Surrogate-model predictions

## bixbyite In2O3 in Ia-3, one Hf atom in place of a host In atom and C occupying one In site on neighbouring sites
estimated HSE06 results
Fermi-level-dependent binding energy at mid-gap: 0.16 eV

## α-Al2O3, Zn_Al-Mn_i complex
ML-predicted HSE06 results
energy lowering upon pairing, Zn_Al(-1) + Mn_i(+2) → Zn_Al–Mn_i(+1): 1.29 eV

## alpha-quartz SiO2 in P3221, Be_i defect as a nearest neighbour of substitutional Ba on the Si site
ML-predicted HSE06 results
neutral binding energy: 8.43 eV

## zinc-blende GaP, nearest-neighbour configuration of substitutional Ti on the Ga site and the Ge-on-Ga substitution
ML-estimated HSE06 results
equilibrium binding energy at mid-gap: 0.04 eV